ML estimates for possibly hypothetical materials (not simulated directly)

ML-DFT-r2SCAN predicts that Ag3Y2Rh2 in No. 4 has a predicted band gap of 0.00 eV.

ML-DFT-r2SCAN predicts that Ni36BiAu3 in No. 147 has a modulus of rigidity (G) of 76 GPa.

ML-DFT-r2SCAN predicts that Sn29Ge22Te49 glass (remark: a learned potential made the glass) has a dielectric constant κ (static) of 40.7.

ML-DD-RSH-CAM predicts that carbon incorporated on the nitrogen sublattice (C_N) in MgGa2SiN4 in No. 121 (remark: further charges may be stable) has an acceptor level (0/-) above Ev of 2.53 eV.

ML-r2SCAN+rVV10 predicts that Y2Br2Cl in No. 12 has an electron effective mass m* of 1.89 m0.

ML-DFT-r2SCAN gives Na4La8Ta3NbO24 in C2/c (at 300 K) a lattice contribution to thermal conductivity in the isotopically pure limit of 2.07 W/(m K).

ML-DFT-r2SCAN gives amorphous La54Zr32Al14 oxide (remark: a learned potential made the glass) a dielectric constant κ (static) of 23.1.

ML-DFT-r2SCAN gives Ca2TiO4 in No. 70 a static dielectric constant ε0 of 10.1.

ML-DFT-r2SCAN gives Nd3Dy(0001) surface in No. 194 an energy of hydrogen adsorption with the regularized-restored SCAN (r²SCAN) functional of -1.04 eV.

ML-r2SCAN with hybrid band edges predicts that the a-Y0.9Be0.1O1.9/InGaSb2 interface (remark: a learned potential made the glass; this method failed a lab check) has an electron tunneling barrier of 2.97 eV.

ML-r2SCAN+rVV10 with HSE06 band edges predicts that K3OI(100) [Pm-3m] on LaOF(100) [P4/nmm] has a valence-band edge of K3OI above that of LaOF of 1.58 eV.

ML-DFT-HSE06 gives Na2MgF8 in No. 124 a predicted band gap of 3.84 eV.